Output of a DFT surrogate for materials that may not exist.

ML-r2SCAN+rVV10 with HSE06 band edges run on Sr₄P₂O in I4/mmm, B atom occupying an O lattice site (B_O) (remark: further charges may be stable) finished: trap level Et − Ev (0/-) = 1.19 eV
ML-HSE06 run on ScF3 in Pm-3m, O on F's site (remark: further charges may be stable) finished: trap level Et − Ev (0/-) = 4.38 eV
ML-r2SCAN with HSE06 band edges run on Li₂SrSiO₄ in Ama2, O vacancy (V_O) (remark: further charges may be stable) finished: trap level Et − Ev (0/-) = 6.45 eV
ML-DD-RSH-CAM run on Sr₂YSbO₆ in P2₁/c, C atom occupying an O lattice site (C_O) (remark: further charges may be stable) finished: trap level Et − Ev (0/-) = 4.85 eV
ML-HSE06 run on M′-type NdTaO₄, Nd self-interstitial (Ndᵢ) (remark: further charges may be stable; 4f levels left out) finished: trap level Et − Ev (0/-) = 5.08 eV
ML-r2SCAN with HSE06 band edges run on ScAuSn in F-43m, Zn atom occupying a Sc lattice site (Zn_Sc) (remark: further charges may be stable) finished: trap level Et − Ev (0/-) = 0.00 eV
ML-r2SCAN with HSE06 band edges run on Ba₂ZnO₃ in C2/c, W atom occupying a Zn lattice site (W_Zn) (remark: further charges may be stable) finished: trap level Et − Ev (0/-) = 3.89 eV
ML-r2SCAN with HSE06 band edges run on SrLaMgTaO₆ in Pc, Ti atom occupying a Ta lattice site (Ti_Ta) (remark: further charges may be stable) finished: trap level Et − Ev (0/-) = 1.12 eV
ML-r2SCAN with HSE06 band edges run on Ag₅SbTe₄ in Cmc2₁, Ag vacancy (V_Ag) (remark: further charges may be stable) finished: trap level Et − Ev (0/-) = 0.01 eV
ML-HSE06 run on KTaB₂O₆ in Pmn2₁, Si atom occupying a B lattice site (Si_B) (remark: further charges may be stable) finished: trap level Et − Ev (0/-) = 3.60 eV
ML-HSE06 run on BaCaS2 in Pmmn, C on S's site (remark: further charges may be stable) finished: trap level Et − Ev (0/-) = 2.23 eV
ML-r2SCAN with HSE06 band edges run on double perovskite Ba₂InSbO₆, Mn atom occupying a Sb lattice site (Mn_Sb) (remark: further charges may be stable) finished: trap level Et − Ev (0/-) = 1.22 eV
ML-HSE06 run on Na₈As₂S in C2/m, As vacancy (V_As) (remark: further charges may be stable) finished: trap level Et − Ev (0/-) = 1.63 eV
ML-HSE06 run on ordered Mg₀.₅Zn₀.₅Se in Pna2₁, Zn on the Se site (Zn_Se) (remark: further charges may be stable) finished: trap level Et − Ev (0/-) = 2.78 eV
ML-r2SCAN with HSE06 band edges run on Y₃Au₃Sb₄ in I-43d, Sn atom occupying a Sb lattice site (Sn_Sb) (remark: further charges may be stable) finished: trap level Et − Ev (0/-) = 0.15 eV
ML-DD-RSH-CAM run on KLaCdTe₃ in Cmcm, Ca atom occupying a La lattice site (Ca_La) (remark: further charges may be stable) finished: trap level Et − Ev (0/-) = 0.33 eV